amorphous Ge₃₈As₂₇Sb₁₆Te₁₉ by ML-r2SCAN (remark: a learned potential made the glass) → static dielectric constant 28.8
amorphous Ni69Hf31 oxide by ML-r2SCAN (remark: a learned potential made the glass) → static dielectric constant 15.5
amorphous Al39Ca37Si24 oxynitride with 24% N by ML-r2SCAN (remark: a learned potential made the glass) → static dielectric constant 10.2
amorphous Si₀.₇₉La₀.₁₆Nb₀.₀₅O₁.₄₃₉N₀.₃₃₇ by ML-r2SCAN (remark: a learned potential made the glass) → static dielectric constant 8.3
amorphous Ni71Lu18Si11 oxynitride with 25% N by ML-r2SCAN (remark: a learned potential made the glass) → static dielectric constant 13.7
amorphous Mg₀.₃₇Sr₀.₃₆Si₀.₂₇O₀.₉₂₄N₀.₂₃₁ by ML-r2SCAN (remark: a learned potential made the glass) → static dielectric constant 11.3
amorphous Si₀.₅₅P₀.₄₅O₁.₈₇₇N₀.₂₃₂ by ML-r2SCAN (remark: a learned potential made the glass) → static dielectric constant 4.53
amorphous Si71Ge23Na6 oxide by ML-r2SCAN (remark: a learned potential made the glass) → static dielectric constant 4.56
amorphous 54ZnO-21.9In₂O₃-14.6Ga₂O₃-9.5P₂O₅ (mol%) by ML-r2SCAN (remark: a learned potential made the glass) → static dielectric constant 12.3
amorphous W₅₅Al₂₁S₁₆Te₈ by ML-r2SCAN (remark: a learned potential made the glass) → static dielectric constant 17.6
amorphous As₆Ge₃₀S₅₆Bi₈ by ML-r2SCAN (remark: a learned potential made the glass) → static dielectric constant 10.8
amorphous Zr₀.₈Al₀.₂O₀.₇₉₇N₀.₇₃₅ by ML-r2SCAN (remark: a learned potential made the glass) → static dielectric constant 25.8